Properties predicted by machine learning for materials that may not exist (not first-principles results)

1. Na4InNi2Rh4S13 in P2_1/m, #11: ML-r²SCAN direction-averaged coefficient of linear thermal expansion (CLTE) at 300 K 13.1 ppm/K
2. (010)-oriented ordered AgTe0.5Se0.5S surface in Cc, #9, from the bulk band edges: ML-r²SCAN ionisation energy 5.77 eV
3. CdBe4Te5 in I-4m2, #119, nitrogen at the tellurium position: an ML model of the study of a defect (r²SCAN+rVV10, against HSE06's band edges) (remark: further charges may be stable) formation energy of the defect with the Fermi level at mid-gap, under growth conditions that favour it 1.69 eV
4. SrMg2Pd3Se3 in Pca2_1, #29: ML-r²SCAN (remark: without LO-TO splitting) highest phonon wavenumber at q = 0 (without LO–TO splitting) 284 cm^-1